Surrogate-model predictions

{"compound": "hexagonal AlN", "space_group": "P63mc", "system": "interstitial tellurium diffusion, wurtzite, q=0", "method": "ML-HSE06", "migration barrier [eV]": 1.47}